Estimates, from a fitted model

Each compound, then its ML-estimated lattice thermal conductivity κ_L [W m⁻¹ K⁻¹]
TiGeOs2 [Fm-3m, cubic], 12.4
Y3S4, 3.07
Ba2Sb2S6, 0.86
Al4Ge3, 3.92
manganese barium iron antimonide (Mn0.092Ba0.828Fe4Sb12.04), 1.79
vanadium zinc telluride (VZn2Te2), 2.76
ZrSi0.3Ge0.7Ru2, 7.0
vanadium tin telluride (VSnTe3), 1.32
RbMgSb, 2.48
potassium magnesium germanide (K2MgGe), 0.96
strontium iron ruthenium phosphide (Sr0.94Fe3.4Ru0.6P12.08), 9.7
TiGe3TeSe4, 1.00
NdPRu, 6.0
SnBi3SbSe7, 0.67
lutetium nickel cobalt antimonide (LuNi0.87Co0.13Sb), 3.77
zirconium copper arsenide (Zr0.3Cu0.7As), 2.61